Calculated results with some random noise added

When N migration by the vacancy mechanism in WSe2 in P63/mmc (bulk 2H, on Se's site, paired with a vacancy of Se, charge -1) is calculated with approximate r2SCAN, the migration barrier (within the (0 0 1) plane) is 2.58 eV.